Machine-learning estimates, not calculations

surrogate r2SCAN+rVV10 gives P$\bar{3}$m1 HfS$_{2}$(0001)/F$\bar{4}$3m BP(110) a work of separation of 0.28 J/m².

surrogate r2SCAN+rVV10 gives P2/c InTaO$_{4}$(010)/F$\bar{4}$3m BAs(110) a work of separation of 1.55 J/m².